Machine-learning estimates for known or invented materials

formula; symmetry; system; functional; change in total supercell magnetisation on introducing a vacancy [μ_B]
hexagonal Hf6BeSi; P-6m2; V_Hf⁰ defect; ML-DFT (r2SCAN); 0.005
hexagonal TiNbN2; P6_3/mmc; V_N⁰ defect; ML-DFT (r2SCAN); 0.000
tetragonal LuAg2GaTe4; I-4; V_Te⁰ defect; ML-r²SCANh; -0.003
hexagonal NbB2; P6/mmm; V_B⁰ defect; ML-DFT (r2SCAN); 0.002